Learned estimates of DFT results:

Task: estimate the ML-r²SCAN with hybrid band edges result for amorphous Y0.8Ga0.2O1.5 in contact with gallium nitride (remark: a learned potential made the glass; this method failed a lab check).
Answer: conduction-band offset ΔE_c (barrier for electrons) 1.26 eV

Task: estimate the ML-r²SCAN with hybrid band edges result for amorphous Si0.7Zr0.3O1.45N0.36 in contact with gallium arsenide (remark: a learned potential made the glass; this method failed a lab check).
Answer: conduction-band offset ΔE_c (barrier for electrons) 2.47 eV

Task: estimate the ML-r²SCAN with hybrid band edges result for amorphous Y0.8Zr0.2O1.6 in contact with SiGe (remark: a learned potential made the glass; this method failed a lab check).
Answer: conduction-band offset ΔE_c (barrier for electrons) 1.97 eV

Task: estimate the ML-r²SCAN with hybrid band edges result for amorphous Lu0.6P0.4O1.16N0.5 in contact with gallium antimonide (remark: a learned potential made the glass; this method failed a lab check).
Answer: conduction-band offset ΔE_c (barrier for electrons) 2.79 eV

Task: estimate the ML-r²SCAN with hybrid band edges result for amorphous Ta0.7Si0.3O2.35 on InAlAs2 (remark: a learned potential made the glass; this method failed a lab check).
Answer: conduction-band offset ΔE_c (barrier for electrons) 1.07 eV

Task: estimate the ML-r²SCAN with hybrid band edges result for amorphous Ge0.9Mg0.1O1.9 on monolayer MoS2 (remark: a learned potential made the glass; this method failed a lab check).
Answer: conduction-band offset ΔE_c (barrier for electrons) 0.69 eV

Q: What does ML-r²SCAN with hybrid band edges give for amorphous Tm0.8Ta0.2O1.7 in contact with tungsten diselenide monolayer (remark: a learned potential made the glass; this method failed a lab check; 4f levels left out)?
A: The conduction-band offset ΔE_c (barrier for electrons) is 2.25 eV.

Q: What does ML-r²SCAN with hybrid band edges give for amorphous Y0.9Mg0.1O1.45 on GaN (remark: a learned potential made the glass; this method failed a lab check)?
A: The conduction-band offset ΔE_c (barrier for electrons) is 1.35 eV.

Task: estimate the ML-r²SCAN with hybrid band edges result for amorphous Zr0.6Al0.4O1.8 on monolayer WSe2 (remark: a learned potential made the glass; this method failed a lab check).
Answer: conduction-band offset ΔE_c (barrier for electrons) 1.25 eV

Q: What does ML-r²SCAN with hybrid band edges, after melting in r²SCAN give for amorphous Tm0.7Al0.3O0.91N0.39 in contact with InGaAs2 (remark: this method failed a lab check; 4f levels left out)?
A: The conduction-band offset ΔE_c (barrier for electrons) is 2.33 eV.

Q: What does ML-r²SCAN with hybrid band edges give for amorphous Al0.8S0.2O0.97N0.42 on 4H-SiC (remark: a learned potential made the glass; this method failed a lab check)?
A: The conduction-band offset ΔE_c (barrier for electrons) is 1.10 eV.

Q: What does ML-r²SCAN with hybrid band edges give for amorphous Dy0.5Si0.5O1.5N0.17 in contact with 4H-SiC (remark: a learned potential made the glass; this method failed a lab check; 4f levels left out)?
A: The conduction-band offset ΔE_c (barrier for electrons) is 1.52 eV.